{"formula": "LaIrPtGe2", "sg": "P4/nmm", "case": "(102) surface", "xc": "ML-DFT-r2SCAN", "work function [eV]": 3.95}
{"formula": "LaSnF", "sg": "Cmcm, no. 63", "xc": "ML-DFT-HSE06", "predicted band gap [eV]": 0.00}
{"formula": "AgFeSe2", "sg": "I-42d", "case": "interstitial H, in the growth that favours it most", "xc": "ML-r2SCAN with HSE06 band edges", "remark": "further charges may be stable", "formation energy with Fermi level in mid gap [eV]": 1.50}
{"formula": "gold monobromide", "sg": "I4₁/amd, no. 141", "xc": "ML-rev-vdW-DF2", "predicted band gap [eV]": 1.18}
{"formula": "SrBeI₃Cl", "sg": "Cm, no. 8", "xc": "ML-r2SCAN+rVV10", "mean electron mass [electron masses]": 0.69}
{"formula": "ordered CdS₀.₅Se₀.₅", "sg": "I4̄2d, no. 122", "case": "(S_Cd + Cd_S) defect complex, charge: 0", "xc": "ML-r2SCAN+rVV10", "energy to exchange two nearby atoms [eV]": 4.99}
{"formula": "CaAlSiO4F", "sg": "C2/c", "case": "N on O's site", "xc": "ML-r2SCAN with HSE06 band edges", "remark": "further charges may be stable", "transition level above valence band (0/-1) [eV]": 2.84}
{"formula": "Ni₂GaPO₆", "sg": "R3, no. 146", "case": "at 300 K", "xc": "ML-r2SCAN+U", "isotopically pure lattice thermal conductivity [W/(m K)]": 11.8}